These calculated values have been blurred a little, so none is exact

approximate HSE06 predicts that the Ge_Zr–V_Zr complex carrying total charge -4 in monoclinic ZrO2 has a migration barrier (along [0 0 1]) of 2.62 eV.

approximate HSE predicts that vanadium interstitial migration in rutile titanium dioxide (space group P4_2/mnm, #136) (net charge +5) (remark: In r2SCAN a form with the displaced host atom further from the guest, or the host further rearranged, lies up to 0.3 eV below the lowest compact form) has a migration energy barrier along the [0 0 1] direction of 0.2 eV.